ML estimates for possibly hypothetical materials.

BiScO3/AgTa0.25Sb0.75O3 interface on KTaO3(001)
functional: an ML model of a dielectric-dependent hybrid + SOC
remark: this method failed a lab check
conduction-band edge of AgTa0.25Sb0.75O3 above that of BiScO3: -1.88 eV

I4/mmm Pt2Si(100) on R-3m Bi4Te3(10-11)
functional: ML-r²SCAN+rVV10 with HSE06 band edges
remark: this method failed a lab check
electron Schottky barrier: 0.06 eV

Ni(111) on SrMoO4(001) (scheelite structure)
functional: ML-r²SCAN+rVV10
remark: this method failed a lab check
work of separation: 0.89 J m-2

AlN (10-10) on top of Cu2O (110), coincidence cell 2
functional: ML-r²SCAN+rVV10
remark: this method failed a lab check
work of separation: 2.39 J m-2

AgScS2 [R3m], neutral silver-site vacancy (VAg), Ag-rich regime
functional: ML-r2SCAN
E_form: 0.70 eV

K2Zn6O7 [P222]
functional: ML-r²SCAN, quasi-harmonic to first order
mean linear thermal expansion coefficient at room temperature from r2SCAN: 9.1 ×10⁻⁶ K⁻¹

La0.5Bi0.5Al0.5Sc0.5O3/Ba0.5Pb0.5SnO3 interface on AgTa0.25Sb0.75O3(001)
functional: an ML model of a dielectric-dependent hybrid + SOC
remark: this method failed a lab check
valence-band edge of La0.5Bi0.5Al0.5Sc0.5O3 above that of Ba0.5Pb0.5SnO3: 0.72 eV

crystalline WZrC2 gate electrode on amorphous Al2O3
functional: ML-r2SCAN
remark: a learned potential made the glass; this method failed a lab check
effective workfunction Φ_eff: 3.86 eV

AgCTeO3F3(11-20) [R-3], from the bulk band edges
functional: ML-r²SCAN+rVV10
valence band maximum below the vacuum level: 6.30 eV

Zr7Rh10Ga3 [Cm], (001) surface
functional: ML-RPBE
OH adsorption energy (RPBE): -1.17 eV

Sr8Mn3O11 [R-3m]
functional: ML-r2SCAN
estimated band-gap energy: 2.02 eV

YRhF2(0 4 1) [Cmcm]
functional: ML-r2SCAN
surface formation energy: 0.62 J m-2

HfTe7Pd4S3 [C2/m]
functional: ML-r²SCAN+rVV10
heat of formation: -0.50 eV atom⁻¹

amorphous Ge17As55Te28
functional: ML-r²SCAN+rVV10
remark: a learned potential made the glass
formation energy per atom: 0.10 eV atom⁻¹

Y3ThCu6Ge3 [P-4]
functional: ML-r2SCAN
estimated band-gap energy: 0.00 eV

O-terminated diamond (100)–ZrOs interface
functional: ML-r²SCAN with HSE06 band edges
remark: this method failed a lab check
electron Schottky barrier: 3.90 eV

MgBi2Nb2O9 [Cmc21], niobium-site vacancy (VNb)
functional: ML-DD-RSH-CAM
remark: further charges may be stable
(+/0) thermodynamic transition level above the valence band edge: 1.35 eV

Al35BN36 [P3m1], interstitial Al, in the growth that favours it most
functional: ML-r²SCAN with HSE06 band edges
remark: further charges may be stable
energy of defect formation with the Fermi level at the gap centre: 3.66 eV

amorphous SiO2/HfO2 with a mixed-oxide dipole layer (50% In, 50% Lu, 10.9×10¹⁴ cations/cm²)
functional: ML-r2SCAN
remark: a learned potential made the glass; this method failed a lab check; the HfO2 is largely crystalline
gate threshold voltage shift: -0.171 V

Ge0.875Sn0.125/In0.3125Al0.6875P on In0.1875Ga0.8125P(001)
functional: ML-HSE06 + SOC
remark: this method failed a lab check
conduction-band edge of In0.3125Al0.6875P above that of Ge0.875Sn0.125: 0.06 eV

Co2Th3N5(3 2 1) [Immm]
functional: ML-r²SCAN+rVV10
surface formation energy: 1.86 J m-2

K2Li5AlSb4O15 [P-3]
functional: ML-r2SCAN
optical dielectric constant: 3.10

amorphous Fe67B25Ti8
functional: ML-r2SCAN
remark: a learned potential made the glass
density ρ: 6.94 g/cm3

Ag6GeO4(SO4) [I41/amd], Ag and Ge on each other's sites, charge: 0
functional: ML-r2SCAN
defect formation energy E_form of a closely spaced antisite pair: 5.19 eV